Machine-learning estimates, not calculations

hafnon, HfSiO4, first-neighbour pair formed by a vacancy left by a missing Hf atom and Ag substituting for Si; ML-HSE06 (remark: shallow levels aren't counted); +1/0 ionization level above the VBM: 0.92 eV